Estimates for ideal, clean interfaces

- R-3m Pt3Te4(0001) on Pm-3m HoHg(111): estimated r2SCAN+rVV10 work of separation 2.04 J/m²
- film of NbSe2 (0001) on Bi (01-15): estimated r2SCAN+rVV10 work of separation 0.47 J/m²
- I4/mmm Y2BiO2(001) on P-3m1 AgScSe2(10-14): estimated r2SCAN+rVV10 (remark: this method failed a lab check: work of separation) work of separation 2.14 J/m²
- film of NiAl (110) on VFeSb (110): estimated r2SCAN+rVV10 (remark: this method failed a lab check: work of separation) work of separation 3.59 J/m²